1. TaNb4Pt [P21/m]: ML-DFT-r2SCAN bulk modulus 205 GPa
2. rhombohedral BeMo₂CN₂ [R3m]: ML-DFT-r2SCAN shear modulus 197 GPa
3. Ta3Nb4Au2 [C2/m], (100) surface: ML-DFT-r2SCAN adsorption energy of OH by r2SCAN -1.97 eV
4. Sr3Pd4As4 [Pmmm]: ML-r2SCAN+rVV10 plasma frequency 3.28 eV
5. tetragonal intermetallic Sc₂MgSn₃ [P-4m2], (101) surface: ML-DFT-r2SCAN work function 4.07 eV
6. monoclinic cobalt gallium titanium oxide CoGa₂TiO₆ [C2/c]: ML-r2SCAN+U shear modulus 71 GPa
7. junction between LaScO₃ and SrSn₀.₅Zr₀.₅O₃, (001) orientation, at the in-plane lattice constant of SrSnO₃: an ML model of a dielectric-dependent hybrid+SOC (remark: this method failed a lab check) hole barrier from the first layer into the second 0.69 eV
8. SrAgP(0001) [P6₃/mmc]/Li₃P(0001) [P6₃/mmc] interface: ML-r2SCAN+rVV10 with HSE06 band edges valence offset (film less substrate) 1.34 eV